1. amorphous Si69Ba22Ca9 oxide: ML-r2SCAN+rVV10 (remark: a learned potential made the glass) Young's modulus of elasticity 57 GPa